Within ML-HSE06, Rb on Lu's site in RbLuMgS3 (Cmcm) (remark: further charges may be stable) is found to have a donor level (0/+) above E_v of 0.58 eV.